Approximate values: calculated results with some random noise added.

The pair binding energy for O_N¹⁺ + V_B⁰ ⇌ (O_N–V_B)¹⁺ (energy cost of separating the pair) for the (O_N–V_B) defect complex in boron nitride (F-43m), according to approximate PBE0, is about 1.17 eV.
In this work, the hole Schottky barrier for the 6H-SiC(0001)/HfPt3 interface (remark: this method failed its lab check) at the approximate r²SCAN with HSE06 band edges level is 1.50 eV.
For the (F_O–V_Zr) defect complex in monoclinic zirconium(IV) oxide (P2_1/c) (remark: F_O–v_Zr can rearrange into a lower defect), the approximate r2SCAN meta-GGA relative energy of the most stable configuration found at 3.75 Å separation (q = -3, closest pair set to zero) is about 1.0 eV.
For the metastable (1−/0) CTL below the CBM of the (Ag_Cd–V_Te) defect complex in zincblende cadmium(II) telluride (F-43m), approximate HSE06 hybrid DFT yields 0.2 eV.
The entry for N_O in wurtzite zinc monoxide records the approximate r2SCAN meta-GGA (1−/0) CTL above the VBM as about 0.48 eV.
The approximate r2SCAN meta-GGA value of the upper-bound migration barrier for 3D percolation for Cu migration by the vacancy mechanism in BeO (P63mc, wurtzite, on Be's site, paired with a vacancy of Be, charge -2, unpaired electrons: 1) is 1.97 eV.
We report the approximate r2SCAN meta-GGA binding energy of the solute-vacancy pair (positive when bound) for Au-vacancy-assisted migration of Au-site Mg in fcc gold as 0.02 eV.
The pair binding energy for neutral pair from neutral constituents (energy cost of separating the pair) obtained with approximate HSE06 hybrid DFT for the (C_As–V_Al) defect complex in zincblende aluminium arsenide (F-43m) (remark: C_As–v_Al(0) can rearrange into a lower defect; C_As–v_Al can rearrange into a lower defect; v_Al can rearrange into a lower defect) is about -0.31 eV.
The CBO (BiBrTe − arsenene) that approximate r²SCAN+rVV10 with HSE06 band edges assigns to the BiBrTe/arsenene vdW heterojunction is -1.11 eV.
When Cl on O's site next to interstitial H in alpha-Al2O3 (R-3c) is treated with approximate HSE06 hybrid DFT, the metastable (0/1+) CTL below the CBM is 4.37 eV.
Within the approximate HSE06 hybrid DFT approximation, the highest solute-jump saddle-point energy Esp for Se-vacancy-assisted migration of Se-site Cl in bulk 2H-tungsten(IV) selenide (+1 charge state) takes the value about 2.9 eV.
